Estimates for ideal, clean interfaces

{"formula": "In(001) on a Mo3Ge(100) substrate", "xc": "ML-estimated r2SCAN+rVV10", "work of separation (WoS) [J m-2]": 2.71}
{"formula": "Fm-3m InTe(100) on R-3 CrCl3(0001)", "xc": "ML-estimated r2SCAN+rVV10", "remark": "this method failed a lab check: work of separation", "work of separation (WoS) [J m-2]": 0.25}
{"formula": "NiSi(011) on an AgLaOS(001) substrate", "xc": "ML-estimated r2SCAN+rVV10", "remark": "this method failed a lab check: work of separation", "work of separation (WoS) [J m-2]": 2.01}
{"formula": "NiAl(110)–SiO2(001) (α-cristobalite structure) interface", "xc": "ML-estimated r2SCAN+rVV10", "remark": "this method failed a lab check: a work of adhesion's change between two substrates", "interfacial cleavage energy [J m-2]": 2.02}
{"formula": "I4/mcm Hf2Ge(101) on P42/mnm IrO2(110)", "xc": "ML-estimated r2SCAN+rVV10", "work of separation (WoS) [J m-2]": 4.24}
{"formula": "I4/mcm Zr2Ni(110) on Pmc21 AlGaN2(010) [wurtzite (10-10)]", "xc": "ML-estimated r2SCAN+rVV10", "remark": "this method failed a lab check: work of separation", "work of separation (WoS) [J m-2]": 3.17}
{"formula": "Al3Sc(111)–RuO2(101) (rutile structure) interface", "xc": "ML-estimated r2SCAN+rVV10", "remark": "this method has passed no lab check, and failed one on pairs that react", "interfacial cleavage energy [J m-2]": 4.17}
{"formula": "VTc(100) on a FeRh(111) substrate", "xc": "ML-estimated r2SCAN+rVV10", "work of separation (WoS) [J m-2]": 5.29}
{"formula": "P63/mmc Cd(0001) on P6/mmm LaZn5(10-10)", "xc": "ML-estimated r2SCAN+rVV10", "work of separation (WoS) [J m-2]": 1.81}
{"formula": "Al(110) on a SrCaSi(100) substrate", "xc": "ML-estimated r2SCAN+rVV10", "remark": "this method failed a lab check: work of separation", "work of separation (WoS) [J m-2]": 1.33}
{"formula": "Fm-3m Pb(111) on R-3m NaRhO2(10-14)", "xc": "ML-estimated r2SCAN+rVV10", "remark": "this method failed a lab check: work of separation", "work of separation (WoS) [J m-2]": 1.21}
{"formula": "Pm-3m Cu3Au(111) on P63mc PbI2(0001) [4H polytype]", "xc": "ML-estimated r2SCAN+rVV10", "remark": "this method failed a lab check: work of separation", "work of separation (WoS) [J m-2]": 0.43}
{"formula": "BaAg2(011) on a SnO2(110) substrate", "xc": "ML-estimated r2SCAN+rVV10", "remark": "this method failed a lab check: work of separation", "work of separation (WoS) [J m-2]": 1.63}
{"formula": "MnBi(10-10) on a ZrS(001) substrate", "xc": "ML-estimated r2SCAN+rVV10", "work of separation (WoS) [J m-2]": 0.44}
{"formula": "Pm-3m YbIn(110) on Fd-3m LiGa(111)", "xc": "ML-estimated r2SCAN+rVV10", "work of separation (WoS) [J m-2]": 1.24}
{"formula": "cubic C(110) on a RbAlF4(001) substrate", "xc": "ML-estimated r2SCAN+rVV10", "work of separation (WoS) [J m-2]": 0.25}
{"formula": "TiTe2(0001) on a TaSe3(001) substrate", "xc": "ML-estimated r2SCAN+rVV10", "work of separation (WoS) [J m-2]": 0.27}
{"formula": "RuAl(100) on a RuO2(110) substrate", "xc": "ML-estimated r2SCAN+rVV10", "work of separation (WoS) [J m-2]": 3.3}
{"formula": "TbNiSb(100) on a Te(10-10) substrate", "xc": "ML-estimated r2SCAN+rVV10", "work of separation (WoS) [J m-2]": 1.3}
{"formula": "Pm-3m TmTl(110) on Pmn21 WTe2(001)", "xc": "ML-estimated r2SCAN+rVV10", "work of separation (WoS) [J m-2]": 1.07}
{"formula": "PtSe2(0001) on a MoP(0001) substrate", "xc": "ML-estimated r2SCAN+rVV10", "work of separation (WoS) [J m-2]": 2.63}
{"formula": "body-centered cubic W(110) on a LaSn3(110) substrate", "xc": "ML-estimated r2SCAN+rVV10", "work of separation (WoS) [J m-2]": 2.8}
{"formula": "MgF2(100) on a BaI2(001) substrate", "xc": "ML-estimated r2SCAN+rVV10", "work of separation (WoS) [J m-2]": 0.39}
{"formula": "IrGe(001) on a CuInSe2(103) substrate", "xc": "ML-estimated r2SCAN+rVV10", "remark": "this method failed a lab check: work of separation", "work of separation (WoS) [J m-2]": 1.51}